Note: every value here is a machine-learned estimate of the named method's result; none was calculated or measured. Some random noise has been added.

For the dopant segregation energy for Al at a site normally held by Si at the interface of SiGe(110) with an overlayer of trivanadium silicide (remark: an idealized interface), the ML-predicted r2SCAN value is -0.7 eV.
Applied to the complex formed by an antimony atom occupying a germanium lattice site and a silver atom occupying a silicon lattice site in zincblende Si0.5Ge0.5 (alloy in an ordered configuration), ML-predicted HSE06 gives the binding energy (neutral pair from neutral constituents, energy released on pairing) as 1.4 eV.
Property: relaxed work of separation; system: disilicon dinitride oxide (110) coated with thallium(0001), with a sheet density of 9.9e14 N atoms per cm² at the boundary (remark: not checked against measurements); ML-predicted r2SCAN value: 0.24 J/m².
ML-predicted r2SCAN+rVV10 | an overlayer of sodium(110) on tin monoxide (001) with 1 ML of Cl at the buried interface (remark: this method failed a lab check: a work of adhesion's change between two substrates) | relaxed film-substrate work of separation | 0.3 J/m²
